Q: What does ML-r2SCAN give for YZn on 3C-SiC(001)?
A: The interfacial energy γ is 1.42 J m-2.

Task: estimate the ML-r2SCAN with HSE06 band edges result for scandium on the copper site in chalcopyrite CuBS2 (optimal growth conditions for forming the defect) (remark: further charges may be stable).
Answer: E_form (EF at midgap) 4.41 eV

Q: What does ML-r2SCAN give for monoclinic ordered Ba0.5Sr0.5O2 [Pc]?
A: The hole effective mass is 4.0 m₀.

Task: estimate the ML-r2SCAN result for non-crystalline Fe-B-P (19 at.% B and 17 at.% P, balance Fe) (remark: a learned potential made the glass; the modulus is about 15% above a fully relaxed glass's).
Answer: elastic modulus 172 GPa